Surrogate-model predictions (not first-principles results):

| compound | symmetry | system | theory | result |
|---|---|---|---|---|
| AgNi3Al2 | Cmmm, no. 65 | (010) slab | ML-RPBE | E_ads(N) from RPBE 0.9 eV |
| Tb3Re2Si3Ir11 | Pnma, no. 62 | (010) slab | an ML model of the study of adsorption in HSE06+D4 (starting from r²SCAN's structures) | HSE06+D4 adsorption energy of oxygen -1.2 eV |
| Ba6RhAs2 | P-62m | (21-31) surface | ML-RPBE | E_ads(N) from RPBE -0.6 eV |
| LuNiSi | Pnma, no. 62 | (210) slab | ML-RPBE | E_ads(N) from RPBE -0.7 eV |
| SrInAlGe2 | P3m1, no. 156 | (01-12) slab | an ML model of the study of adsorption in HSE06 (starting from r²SCAN's structures) | adsorption energy E_ads of H at the HSE06 level -0.2 eV |
| IrPdB | Fdd2, no. 43 | (010) slab | an ML model of the study of adsorption in HSE06+D4 (starting from r²SCAN's structures) | HSE06+D4 adsorption energy of hydrogen -0.8 eV |
| MgCoNi | Amm2, no. 38 | (001) slab | ML-RPBE | E_ads(H) from RPBE -0.6 eV |
| MnNi2InN | P-3m1, no. 164 | (10-16) slab | ML-r2SCAN | E_ad of F using r²SCAN -0.9 eV |
| AgCdAlS3 | C222_1, no. 20 | (011) slab | ML-RPBE | E_ads(O) from RPBE 1.3 eV |
| Zr8U2GaC3N8 | I4/m, no. 87 | (121) slab | an ML model of the study of adsorption in HSE06+D4 (starting from r²SCAN+rVV10's structures) | HSE06+D4 adsorption energy of oxygen -1.4 eV |
| Co3SiN4 | C2/m, no. 12 | (31-1) slab | ML-RPBE | E_ads(H) from RPBE -0.7 eV |
| MgS | Cmcm, no. 63 | (001) slab | ML-RPBE | E_ads(Cl) from RPBE 0.6 eV |
| LaCo2 | Fd-3m, no. 227 | (100) slab | an ML model of the study of adsorption in HSE06+D4 (starting from r²SCAN+rVV10's structures) | CO adsorption energy (HSE06+D4) -2.9 eV |
| LiMnTe2 | P-31m, no. 162 | (2-1-12) slab | an ML model of the study of adsorption in HSE06 (starting from r²SCAN+rVV10's structures) | adsorption energy E_ads of S at the HSE06 level 0.3 eV |
| BaDy2Be26Cu4Ni | Cmm2, no. 35 | (101) slab | ML-r2SCAN | E_ad of H using r²SCAN -1.0 eV |
| V | Pm-3n, no. 223 | (100) slab | ML-RPBE | *OOH adsorption energy ΔE from RPBE 1.7 eV |
| Ag3Re | Pmmn, no. 59 | (001) slab | ML-BEEF-vdW, on RPBE's structures | energy of adsorption E_ad of sulfur at the BEEF-vdW level -0.8 eV |
| PrSmSn3Bi | Amm2 | (100) surface | ML-RPBE | E_ads(N) from RPBE 0.1 eV |
| Y3Zn2In9 | Immm, no. 71 | (010) slab | ML-RPBE | E_ads(H) from RPBE 0.0 eV |
| Na4NbO4 | I-42m, no. 121 | (110) slab | ML-RPBE | E_ads(O) from RPBE -0.8 eV |
| CaLaCu2Ge2N2 | P4mm, no. 99 | (111) slab | an ML model of the study of adsorption in HSE06+D4 (starting from r²SCAN's structures) | H2O adsorption energy (HSE06+D4) -0.9 eV |
| ScRhCu2 | P4_2/mmc, no. 131 | (102) slab | an ML model of the study of adsorption in HSE06 (starting from r²SCAN's structures) | adsorption energy E_ads of N at the HSE06 level -0.5 eV |
| ScHfMn6B4 | Pmmm, no. 47 | (010) slab | ML-RPBE | E_ads(O) from RPBE -2.2 eV |
| SnO | Pnma | (001) surface | ML-RPBE | *OH adsorption energy ΔE from RPBE 0.7 eV |
| Cs3MoO5 | Ibam, no. 72 | (010) slab | an ML model of the study of adsorption in HSE06+D4 (starting from r²SCAN's structures) | HSE06+D4 adsorption energy of chlorine -0.5 eV |
| NiPtZn2 | P4/mmm | (102) surface | ML-r2SCAN | E_ad of H using r²SCAN -0.7 eV |
| LaPd4Sn12 | Im-3 | (301) surface | ML-r2SCAN | ΔE_NH3* (r2SCAN) -0.9 eV |
| Pa2FeB10 | Pbam | (201) surface | ML-r2SCAN | E_ad of O using r²SCAN -2.2 eV |
| YHf3Ge | I4/mcm, no. 140 | (411) slab | ML-RPBE | E_ads(H) from RPBE -1.0 eV |
| YCu5 | P6/mmm, no. 191 | (0001) slab | ML-r2SCAN | E_ad of O using r²SCAN -1.6 eV |
| YMn9Si11C6 | R-3m, no. 166 | (0001) slab | ML-r2SCAN | E_ad of Cl using r²SCAN -1.7 eV |
| MoNiP2 | P6_3/mmc, no. 194 | (0001) slab | an ML model of the study of adsorption in HSE06+D4 (starting from r²SCAN's structures) | HSE06+D4 adsorption energy of hydrogen -0.5 eV |